Estimated by a model fitted to DFT

formula, space group, system, theory, remark, result
wurtzite GaN, P63mc, Be on Ga's site next to interstitial Fe, ML-HSE06, -, pairing energy for E_F at the VBM (> 0 is attractive) 1.86 eV
molybdenum (Mo), -, diffusion of the Sc_Mo-Va_Mo complex, estimated r2SCAN, -, migration barrier 1.52 eV
silicon carbide (SiC), P6_3mc, "diffusion of the W_C-Va_C complex, 4H, q = 0", estimated r2SCAN, -, migration barrier 4.4 eV
aluminum nitride (AlN), -, Cd–vacancy defect pair (Cd_Al–Va_Al), ML-predicted HSE06, shallow levels aren't counted, (−/2−) charge transition level above the VBM 2.36 eV
anatase (titanium dioxide), -, K–Ni defect pair (K_i–Ni_i), estimated HSE06, shallow levels aren't counted, (3+/2+) charge transition level above the VBM 2.37 eV
ordered Hf0.5Zr0.5O2, Pc, "Zr–Li defect pair (Zr_O–Li_i), ordered mixed crystal", ML-estimated HSE06, -, pairing energy for (Zr_O–Li_i)′′′ formed from Zr_O′′ + Li_i′ (> 0 is attractive) 0.84 eV
alpha-Al2O3, R-3c, Ag on Al's site next to P on Al's site, estimated HSE06, -, pairing energy for (Ag_Al–P_Al)′′′′′′ formed from Ag_Al′′ + P_Al′′′′ (> 0 is attractive) -1.56 eV
β-Ga2O3, C2/m, interstitial H next to interstitial Mn, ML-estimated HSE06, shallow levels aren't counted, (4+/3+) charge transition level above the VBM 1.07 eV
zinc-blende ZnS, -, F–N defect pair (F_S–N_i), surrogate HSE06, shallow levels aren't counted, (0/2−) charge transition level above the VBM 3.24 eV
rhombohedral LAO, -, Be–Hf defect pair (Be_Al–Hf_Al), ML-predicted HSE06, -, pairing energy for (Be_Al–Hf_Al)^• formed from Be_Al^× + Hf_Al^• (> 0 is attractive) 0.23 eV
gallium phosphide (GaP), -, "Si_i migration, q = 0", ML-HSE06, -, migration barrier 0.78 eV
magnesium oxide (MgO), -, Hf–Cu defect pair (Hf_Mg–Cu_i), estimated HSE06, -, pairing energy for (Hf_Mg–Cu_i)^••• formed from Hf_Mg^•• + Cu_i^• (> 0 is attractive) -0.65 eV
cubic yttria, Ia-3, Mg–O defect pair (Mg_Y–O_i), ML-estimated HSE06, -, pairing energy for (Mg_Y–O_i)^× formed from Mg_Y^× + O_i^× (> 0 is attractive) 0.89 eV
hexagonal boron nitride, -, I–Ta defect pair (I_N–Ta_B), estimated HSE06, -, pairing energy for E_F at midgap (> 0 is attractive) 1.53 eV
m-zirconium dioxide, -, Y–vacancy defect pair (Y_Zr–Va_Zr), ML-predicted HSE06, -, pairing energy for E_F at midgap (> 0 is attractive) -0.5 eV
cubic scandia, Ia-3, Nb–H defect pair (Nb_Sc–H_i), ML-predicted HSE06, -, pairing energy for (Nb_Sc–H_i)^• formed from Nb_Sc^•• + H_i′ (> 0 is attractive) 1.33 eV
tin monoxide (SnO), P4/nmm, "Mn_i migration, tetragonal, q = 0", estimated HSE06, -, migration barrier 0.62 eV
diamond cubic Si, Fd-3m, Ag on Si's site next to Sb on Si's site, estimated HSE06, -, pairing energy for (Ag_Si–Sb_Si)′ formed from Ag_Si′′ + Sb_Si^• (> 0 is attractive) 1.09 eV
zinc oxide (ZnO), -, "Mn_i migration, q = +1", estimated r2SCAN, -, migration barrier 0.72 eV
germanium (Ge), -, B–Pd defect pair (B_Ge–Pd_Ge), ML-estimated HSE06, -, pairing energy for E_F at the CBM (> 0 is attractive) -0.41 eV
zirconium silicate (ZrSiO4), I4_1/amd, "Ba_i migration, zircon-type, q = +2", estimated r2SCAN, -, migration barrier 0.68 eV
copper(I) oxide (Cu2O), Pn-3m, "Pt_i migration, cuprite, q = 0", ML-estimated HSE06, -, migration barrier 0.8 eV
ceria (CeO2), Fm-3m, C on O's site next to Sr on Ce's site, surrogate HSE06, shallow levels aren't counted, (4+/2+) charge transition level above the VBM 2.22 eV
YAG (Y3Al5O12), Ia-3d, "Sn_i migration, garnet, q = +2", estimated r2SCAN, -, migration barrier 1.17 eV